These calculated values have been blurred a little, so none is exact.

Using approximate r2SCAN (VASP, relaxed), we find that the energy change on segregation from the bulk for substitutional S on Si site 23, coordinated by 7 Ti, 1 Ge and 1 Si, in the amorphous layer at the Ti0.50(Si,Ge)0.50/Si0.5Ge0.5 interface (wide sample 3) is about -2.71 eV.
The association energy for (Be(Al)–Li(Al))⁻ formed from Be(Al)⁻ + Li(Al)⁰ (positive means attraction) that approximate PBE0 assigns to a Li–Be defect pair (Li(Al)–Be(Al)) in 2H-aluminum nitride is about 0.20 eV.
Here the activation barrier for 3D migration (upper bound) for C interstitial migration in hexagonal lanthanum oxide (q=-2) is given by approximate DFT (r2SCAN) as about 2.7 eV.
For a vacancy–P defect pair (Vac(Ge)–P(Ge)) in quartz-type germanium dioxide (remark: the host may rearrange around P_Ge–v_Ge(+1); P_Ge–v_Ge can rearrange into a lower defect; v_Ge can rearrange into a lower defect), the association energy for (P(Ge)–Vac(Ge))⁺ formed from P(Ge)⁺ + Vac(Ge)⁰ (positive means attraction) expected from approximate DFT (r2SCAN) is about 1.46 eV.
